{"compound": "clinopyroxene CaMnO6Si2", "system": "temperature: 300 K", "method": "ML-r2SCAN+U", "median speed (heat carriers) [km/s]": 3.58}
{"compound": "CuInSeS", "space_group": "Cc", "system": "at 300 K", "method": "ML-r2SCAN", "median speed (heat carriers) [km/s]": 2.23}
{"compound": "BaGe2O7Zr", "space_group": "C2, monoclinic", "system": "temperature: 300 K", "method": "ML-r2SCAN", "median speed (heat carriers) [km/s]": 2.70}
{"compound": "AuAlSe2", "space_group": "P42/m", "system": "at 300 K", "method": "ML-r2SCAN+rVV10", "median speed (heat carriers) [km/s]": 1.54}
{"compound": "As2O3PSb3Sr12", "space_group": "P2/c, monoclinic", "system": "temperature: 300 K", "method": "ML-r2SCAN", "median speed (heat carriers) [km/s]": 1.91}
{"compound": "Nb2O5", "space_group": "C2/m, monoclinic", "system": "temperature: 300 K", "method": "ML-r2SCAN", "median speed (heat carriers) [km/s]": 3.51}
{"compound": "Mo2O8PrTl", "space_group": "P4/nnc, tetragonal", "system": "temperature: 300 K", "method": "ML-r2SCAN", "median speed (heat carriers) [km/s]": 1.57}
{"compound": "As2S2Se", "space_group": "R-3m", "system": "at 300 K", "method": "ML-r2SCAN+rVV10", "median speed (heat carriers) [km/s]": 2.53}